- amorphous As13Se87: ML-r²SCAN+D3 (remark: a learned potential made the glass) formation energy per atom 0.06 eV per atom
- CuGaLa2S5 (space group No. 5): ML-HSE06 hybrid DFT predicted E_g 2.06 eV